Estimates, from a fitted model

For each compound: ML-estimated band gap [electronvolts]; ML-estimated Debye temperature [K]
Bi0.21Sb1.79Se2.73S0.27, 1.07, 176
Li0.92Ag0.08F (Fm-3m), 7.28, 555
PbRb2S4Ti, 2.05, 171
MgOPTb, 2.21, 430
CsGeS4Tm, 3.15, 202
FeKO9Pd2Sb2, 1.53, 386
Nd2In0.4Sc0.6RuO6, 0.96, 417
As4Se9Zn3, 1.66, 194
Sr2.78Er1.22Bi3, 0.25, 173
Ag2B10H6O19, 4.02, 409
Ca0.15Eu0.85O, 1.21, 355
Nb0.92Co0.08BiO4, 2.68, 331
Cu0.06Te0.94, 0.40, 159
Bi0.3Sm1.7S3 (Ia-3), 1.86, 271
BaGa2CuSe4, 1.96, 227
Cs2Se7Zn6, 2.77, 201
Sn0.4Ga0.6O2, 3.79, 523
Zn0.92Cd0.08S, 3.44, 329
Al2BeSe4, 3.76, 319
K2Be2Si5.2Ge0.8O15, 7.17, 584
Cl5Pb2Rb, 4.35, 147
BeN2Ti, 1.94, 798
GeS0.8Se0.2, 1.46, 260
BaMnO5Tb2, 2.57, 356
Fe2Ge3O9Pr4S6, 1.99, 338
RuS1.71Te0.19, 1.20, 481
As0.5Sb1.5Se3, 1.17, 178
SrY2NiO5 (Immm), 2.48, 418
FeOSeSr, 1.53, 275
Zn0.4Mn2.6O4, 2.20, 493
P0.8Si0.2, 1.12, 405
BrCeO, 3.09, 254